Values estimated by a neural network for possibly hypothetical materials.

Formula; Symmetry; System; Functional; Remark; Result
FeInZn3O6; R3m; Fe vacancy (V_Fe), growth conditions giving the lowest defect formation energy; ML-r2SCAN with HSE06 band edges; further charges may be stable; formation energy with Fermi level in mid gap 4.20 eV
ZnCd5O6; C2/m; interstitial S (S_i); an ML model of the study of a defect (r2SCAN, against HSE06's band edges); further charges may be stable; defect's formation energy in mid-gap, under the growth that favours it 0.02 eV
ordered In0.75Al0.25As; P-43m; In-on-Al antisite defect (In_Al), growth conditions giving the lowest defect formation energy; ML-r2SCAN+rVV10 with HSE06 band edges; further charges may be stable; formation energy with Fermi level in mid gap -0.06 eV
SnMgN2; Pna21; interstitial H (H_i), growth conditions giving the lowest defect formation energy; ML-r2SCAN with HSE06 band edges; further charges may be stable; formation energy with Fermi level in mid gap 0.44 eV
ordered Ga0.75Al0.25N; Pm; substitutional Si impurity at the Ga site (Si_Ga), growth conditions giving the lowest defect formation energy; ML-r2SCAN with HSE06 band edges; further charges may be stable; formation energy with Fermi level in mid gap -0.55 eV
Be2HgSe3; Fdd2; Hg vacancy (V_Hg), growth conditions giving the lowest defect formation energy; ML-r2SCAN with HSE06 band edges; further charges may be stable; formation energy with Fermi level in mid gap 0.55 eV
MgBaTe2; I-42d; Ba vacancy, in the growth that favours it most; ML-r2SCAN+rVV10 with HSE06 band edges; further charges may be stable; formation energy with Fermi level in mid gap 0.68 eV
spinel MgY2Se4; -; substitutional Hf impurity at the Y site (Hf_Y), growth conditions giving the lowest defect formation energy; ML-r2SCAN+rVV10 with HSE06 band edges; further charges may be stable; formation energy with Fermi level in mid gap -0.45 eV
ZnS; F-43m; interstitial H (H_i), growth conditions giving the lowest defect formation energy; ML-r2SCAN with HSE06 band edges; further charges may be stable; formation energy with Fermi level in mid gap 2.15 eV
ordered MgHf0.5Zr0.5O3; Pnma; Mg-on-Hf antisite defect (Mg_Hf), growth conditions giving the lowest defect formation energy; ML-r2SCAN with HSE06 band edges; further charges may be stable; formation energy with Fermi level in mid gap 0.14 eV
TiZn2O4; Imma; interstitial Na (Na_i); an ML model of the study of a defect (r2SCAN, against HSE06's band edges, with one trapped carrier's self-interaction removed); further charges may be stable; defect's formation energy in mid-gap, under the growth that favours it 1.16 eV
CuGe12Si16P3; P1; interstitial H; an ML model of the study of a defect (r2SCAN, against HSE06's band edges); further charges may be stable; defect's formation energy in mid-gap, under the growth that favours it 1.24 eV
Nb2O5; C2/c; interstitial H (H_i); an ML model of the study of a defect (r2SCAN, against HSE06's band edges); further charges may be stable; defect's formation energy in mid-gap, under the growth that favours it -0.61 eV
9R-BaSiO3; -; substitutional S impurity at the O site (S_O), growth conditions giving the lowest defect formation energy; ML-r2SCAN with HSE06 band edges; further charges may be stable; formation energy with Fermi level in mid gap 2.35 eV
NbSr2O4; P1; Nb vacancy (V_Nb), growth conditions giving the lowest defect formation energy; ML-r2SCAN with HSE06 band edges; further charges may be stable; formation energy with Fermi level in mid gap 0.15 eV
Sr6Y5Ga4Te15RhO6; P21/c; substitutional F impurity at the Te site (F_Te), growth conditions giving the lowest defect formation energy; ML-r2SCAN with HSE06 band edges; further charges may be stable; formation energy with Fermi level in mid gap 1.67 eV
Hf2(CN2)N2; P-3m1; interstitial Ni, in the growth that favours it most; ML-r2SCAN with HSE06 band edges; further charges may be stable; formation energy with Fermi level in mid gap 3.00 eV
InTlO3; Pnma; In vacancy (V_In), growth conditions giving the lowest defect formation energy; ML-r2SCAN with HSE06 band edges; further charges may be stable; formation energy with Fermi level in mid gap 4.28 eV
ordered In0.875Al0.125Sb; F-43m; interstitial Cl (Cl_i); an ML model of the study of a defect (r2SCAN+rVV10, against HSE06's band edges); further charges may be stable; defect's formation energy in mid-gap, under the growth that favours it 2.06 eV
Mg2Sb2Se6; R-3; substitutional Br impurity at the Se site (Br_Se), growth conditions giving the lowest defect formation energy; ML-r2SCAN+rVV10 with HSE06 band edges; further charges may be stable; formation energy with Fermi level in mid gap 0.69 eV
Mg3Te2S; Cc; Mg vacancy, in the growth that favours it most; ML-r2SCAN+rVV10 with HSE06 band edges; further charges may be stable; formation energy with Fermi level in mid gap 1.70 eV
Zn2MgSi2O7; Cmcm; O vacancy (V_O), growth conditions giving the lowest defect formation energy; ML-r2SCAN with HSE06 band edges; further charges may be stable; formation energy with Fermi level in mid gap 1.77 eV
Ca5GeP2; Cmce; P vacancy, in the growth that favours it most; ML-r2SCAN with HSE06 band edges; further charges may be stable; formation energy with Fermi level in mid gap 0.60 eV
W2BaTeO9; P21; interstitial H (H_i), growth conditions giving the lowest defect formation energy; ML-r2SCAN with HSE06 band edges; further charges may be stable; formation energy with Fermi level in mid gap 0.17 eV